ML-r²SCAN predicts that MoAgUMg2O7 (P63/mmc, No. 194) has a bulk modulus of 142 GPa.
ML-r²SCAN predicts that Pt3ZnAs4 (P2/m, No. 10) has a bulk modulus of 135 GPa.